ML estimates for materials that may not exist (not first-principles results)

| compound | space group | system | functional | remark | result |
|---|---|---|---|---|---|
| a-Mg-Si-Ta-O (cation ratio Mg:Si:Ta = 59:24:17) | - | - | ML-DFT (r2SCAN) | a learned potential made the glass | ΔEf -2.9 eV atom⁻¹ |
| amorphous SiO₂/HfO₂ with a dipole layer of Zn oxide | - | - | ML-DFT (r2SCAN) | a learned potential made the glass; this method failed a lab check; the HfO2 is largely crystalline | Vth change -0.34 V |
| CuGaS₂ (110) covered by SrF₂ (110) | - | - | ML-r2SCAN+rVV10 with HSE06 band edges | - | valence band lineup (film measured from the substrate) -4.7 eV |
| Ba27ZrTi2Ag6Sb3 | F-43m | (111) surface | ML-RPBE | - | RPBE adsorption energy of S -3.1 eV |